# Approximate values from a learned model for real and hypothetical materials (not simulated directly)

LaBi6Sb2Se (Imm2)
functional: ML-r2SCAN+rVV10
formation energy per atom: -0.34 eV/atom

TiFe4Cu (F-43m)
functional: ML-r2SCAN
formation energy per atom: 0.00 eV/atom

orthorhombic Cu2CrFe3 (Amm2)
functional: ML-r2SCAN
formation energy per atom: 0.16 eV/atom

V4MnRu (Cmmm)
functional: ML-r2SCAN
formation energy per atom: -0.25 eV/atom

tetragonal Bi2PoO2 (I4/mmm)
functional: ML-r2SCAN
formation energy per atom: -0.87 eV/atom

rhombohedral Mg2BN2Br (R-3m)
functional: ML-r2SCAN
formation energy per atom: -1.24 eV/atom

monoclinic Rb3CeBi2Se9 (C2/m)
functional: ML-r2SCAN+rVV10
formation energy per atom: -1.02 eV/atom

monoclinic InAl2N3 (Cm)
functional: ML-r2SCANh
formation energy per atom: -1.05 eV/atom